Surrogate-model predictions

monoclinic HfO2 (space group P21/c), Ti on Hf's site next to interstitial Cu; estimated HSE06; association energy for (Ti_Hf-Cu_i)′ formed from Ti_Hf′ + Cu_i^× (energy cost of separating the pair) 0.85 eV
3C-SiC (space group F-43m), Sn hopping between interstitial positions, q = +1; estimated r²SCAN; migration barrier 2.88 eV